Estimated by a model fitted to DFT

crystal  space group  system  functional  remark  result
zinc blende InP  -  (Sn_In–B_In) defect complex  ML-DFT-HSE06  -  binding energy (B_In⁰ + Sn_In⁺ ⇌ (B_In-Sn_In)⁺, energy cost of separating the pair) -0.03 eV
zinc blende ZnSe  F-43m, no. 216  hafnium–vacancy pair moving on the zinc sublattice, q=0  estimated DFT-r2SCAN  -  migration barrier 1.59 eV
tetragonal ZrO2  P42/nmc, no. 137  migration of the sulfur interstitial, q=+2  ML-predicted DFT-r2SCAN  -  migration barrier 1.51 eV
alpha-quartz SiO2  P3221, no. 154  (Sn_Si–P_O) defect complex  ML-DFT-HSE06  shallow levels aren't counted  donor level (+/0) above Ev 2.97 eV
orthorhombic YF3  Pnma, no. 62  migration of the rhenium interstitial, q=+3  estimated DFT-r2SCAN  -  migration barrier 2.16 eV
C  Fd-3m  interstitial Co next to interstitial N  ML-estimated DFT-HSE06  shallow levels aren't counted  donor level (+/0) above Ev 1.52 eV
HfSiO4  I41/amd  Mn migration by the interstitial mechanism, zircon-type, charge +2  ML-DFT-r2SCAN  -  migration barrier 0.41 eV
InGaZnO4  P2/m  Fe on Zn's site next to Re on Zn's site, an ordered alloy  ML-predicted DFT-HSE06  shallow levels aren't counted  transition level (5+/4+) above Ev 0.71 eV